Predictions of a model fitted to DFT for known or invented materials (not simulated directly).

[an ML model of the study of adsorption in HSE06+D4 (starting from r2SCAN's structures)] Zr4GaB in P4/mcc, (100) face: adsorption energy of H by HSE06+D4 = -1.2 eV
[ML-r2SCAN with HSE06 band edges] Fe2HgGeSeTe3 in Cm, substitutional Zn impurity at the Hg site, in the growth environment that most promotes this defect (remark: further charges may be stable): formation energy with Fermi level in mid gap = 0.1 eV